Machine-learning estimates, not calculations

When the Au (111)/Ta2B (101) (CuAl2 type) interface is calculated with ML-estimated r2SCAN+rVV10 (remark: this method has passed no lab check, and failed one on pairs that react), the interfacial cleavage energy is 3.52 J m-2.
We ran ML-estimated r2SCAN+rVV10 on orthorhombic ZrGe2 (010) deposited on hexagonal WS2 (0001) (remark: this method failed a lab check: work of separation) and found that its work of separation (WoS) is 0.87 J m-2.
We ran ML-estimated r2SCAN+rVV10 on Fm-3m Ir2P(110) on Pm-3m ScAl3(110) and found that its work of separation (WoS) is 4.29 J m-2.
When orthorhombic MoP2 (010) deposited on tetragonal NbPd3 (101) is calculated with ML-estimated r2SCAN+rVV10, the work of separation (WoS) is 3.8 J m-2.
When tetragonal CoPt (100) deposited on orthorhombic HfTe5 (021) is calculated with ML-estimated r2SCAN+rVV10, the work of separation (WoS) is 1.83 J m-2.
When P-6m2 WN(0001) on P41212 TeO2(110) is calculated with ML-estimated r2SCAN+rVV10 (remark: this method failed a lab check: work of separation), the work of separation (WoS) is 3.59 J m-2.
We ran ML-estimated r2SCAN+rVV10 on cubic YH2 (110) deposited on hexagonal LiO (10-12) (remark: this method failed a lab check: work of separation) and found that its work of separation (WoS) is 4.64 J m-2.
We ran ML-estimated r2SCAN+rVV10 on ZrSi2-type HfGe2 (010) deposited on hexagonal Nb2GaC (0001) and found that its work of separation (WoS) is 4.5 J m-2.
We ran ML-estimated r2SCAN+rVV10 on rhombohedral Sb2TeSe2 (0001) deposited on cubic HfO2 (111) and found that its work of separation (WoS) is 0.3 J m-2.
We ran ML-estimated r2SCAN+rVV10 on P-3m1 Ta2C(01-11) on P-4m2 AlInP2(112) [zincblende (110)] (remark: this method failed a lab check: work of separation) and found that its work of separation (WoS) is 2.29 J m-2.
We ran ML-estimated r2SCAN+rVV10 on fcc Cu (111) deposited on InSe (0001) (P63/mmc) (remark: this method failed a lab check: work of separation) and found that its work of separation (WoS) is 0.8 J m-2.
We ran ML-estimated r2SCAN+rVV10 on hexagonal TaB2 (10-12) deposited on cubic KBr (110) (remark: this method failed a lab check: work of separation) and found that its work of separation (WoS) is 1.01 J m-2.
We ran ML-estimated r2SCAN+rVV10 on B2 YAg (110) deposited on Chevrel-phase Mo3Te4 (01-12) and found that its work of separation (WoS) is 1.57 J m-2.
When the Co (0001)/C (111) (diamond structure) interface is calculated with ML-estimated r2SCAN+rVV10 (remark: this method failed its lab check), the interfacial cleavage energy is 2.39 J m-2.
We ran ML-estimated r2SCAN+rVV10 on Pm-3m YbIn(100) on I41/amd Mo2N(001) and found that its work of separation (WoS) is 2.56 J m-2.
When CsCl-type NdZn (110) deposited on Pu2C3-type Y2C3 (110) is calculated with ML-estimated r2SCAN+rVV10, the work of separation (WoS) is 1.86 J m-2.